Machine-learning estimates for possibly hypothetical materials (not first-principles results):

With ML-r2SCAN+U shifted to the HSE06 gap, we obtain for BiCrF6 in Fm-3m, no. 225 a n at 589 nm of 1.58.
With ML-r2SCAN shifted to the HSE06 gap, we obtain for GaNaO8Se2 in C2/m, no. 12 a n at 589 nm of 1.75.
With ML-r2SCAN+rVV10 shifted to the HSE06 gap, we obtain for K2Cd3Si2Se8 in Aea2 a n at 589 nm of 2.45.
With ML-r2SCAN+rVV10 shifted to the HSE06 gap, we obtain for C6H8N12Zn in P-1, no. 2 a n at 589 nm of 1.81.
With ML-r2SCAN shifted to the HSE06 gap, we obtain for As3BGeO14Sc2 in Pc, no. 7 a n at 589 nm of 1.77.
With ML-r2SCAN+rVV10 shifted to the HSE06 gap, we obtain for C3H10ClAs3S in P-1, no. 2 a n at 589 nm of 2.07.
Calculations on BaGa2H8 in P4_2/m, no. 84 with ML-r2SCAN shifted to the HSE06 gap yield a n at 589 nm of 1.84.
With ML-r2SCAN+rVV10 shifted to the HSE06 gap, we obtain for H4K4Rb2S in C2/c, no. 15 a n at 589 nm of 1.72.